{"formula": "Ba6LaMgCu10Au6", "sg": "P4mm", "xc": "ML-DFT-r2SCAN", "estimated band gap [eV]": 0.00}
{"formula": "Zn2Ga8Sn", "sg": "Cmmm", "xc": "ML-DFT-r2SCAN", "estimated band gap [eV]": 0.00}
{"formula": "Pd3Hg5Te", "sg": "I-4m2", "xc": "ML-r2SCAN+rVV10", "estimated band gap [eV]": 0.00}
{"formula": "C2H6BF4P5", "sg": "P1", "xc": "ML-r2SCAN+rVV10", "estimated band gap [eV]": 3.12}